ML estimates for known or invented materials (not simulated directly).

ML-r2SCAN run on amorphous Zr61Nb26Ta13 (remark: a learned potential made the glass) finished: density = 8.03 g/cc
ML-r2SCAN+rVV10 run on amorphous Si-Zr-O-N (cation ratio Si:Zr = 88:12, N/(N+O) = 0.53) (remark: a learned potential made the glass) finished: density = 3.12 g/cc
ML-r2SCAN+rVV10 run on amorphous Ta–As–Te (36 at.% Ta, 34 at.% As and 30 at.% Te) (remark: a learned potential made the glass) finished: density = 8.65 g/cc
ML-r2SCAN+rVV10 run on amorphous ZnSiOx (Zn:Si = 81:19) (remark: a learned potential made the glass) finished: density = 4.79 g/cc
ML-r2SCAN+rVV10 run on amorphous Ge–Sb–S (42 at.% Ge, 16 at.% Sb and 42 at.% S) (remark: a learned potential made the glass) finished: density = 4.18 g/cc
ML-r2SCAN+rVV10 run on amorphous Hf0.44Ba0.28Si0.28Ox (remark: a learned potential made the glass) finished: density = 6.13 g/cc
ML-r2SCAN run on amorphous Ti–P–S (22 at.% Ti, 13 at.% P and 65 at.% S) (remark: a learned potential made the glass) finished: density = 2.67 g/cc
ML-r2SCAN+rVV10 run on amorphous zinc gallium indium oxide (Zn0.4Ga0.33In0.27O1.3) (remark: a learned potential made the glass) finished: density = 5.85 g/cc